Surrogate-model predictions

Crystal  System  Functional  Result
4H-SiC  O_Si–V_Si pair carrying total charge +2  ML-estimated r2SCAN  migration energy 5.88 eV
cuprite Cu2O  H_i interstitial beside sodium substituting for copper  estimated HSE06  complex binding energy, Na_Cu(0) + H_i(0) → Na_Cu–H_i(0) 0.19 eV
β-Ga2O3  As on Ga's site next to Ti on Ga's site  ML-estimated HSE06  neutral-state association energy 0.05 eV
wurtzite AlN  first-neighbour pair formed by one Fe atom in an interstitial position and a vacancy left by a missing Al atom  ML-predicted HSE06  reaction energy gain for v_Al(-1) + Fe_i(+1) → v_Al–Fe_i(0) 4.13 eV